| Compound | Symmetry | Method | Remark | Highest-frequency Γ mode without LO–TO splitting [cm⁻¹] |
|---|---|---|---|---|
| LiPrHfO₄ | Pbcn, no. 60 | ML-r2SCAN | without LO-TO splitting | 749 |
| Ge₃H₃N₃O₂ | P2₁/c, no. 14 | ML-r2SCAN+rVV10 | without LO-TO splitting | 3775 |
| Nb3Cr2BiP2Pt | C222 | ML-r2SCAN | without LO-TO splitting | 373 |
| Rb₅Zr₄F₂₁ | Fdd2, no. 43 | ML-r2SCAN | without LO-TO splitting | 599 |
| V₃W | P4/mmm, no. 123 | ML-r2SCAN | without LO-TO splitting | 296 |
| KCoAu₃(CN)₆ | P312, no. 149 | ML-r2SCAN | without LO-TO splitting | 2296 |
| GaAs₂ | P-4m2, no. 115 | ML-r2SCAN | without LO-TO splitting | 270 |
| BaAl₄Ta₂O₁₂ | I4/m, no. 87 | ML-r2SCAN | without LO-TO splitting | 890 |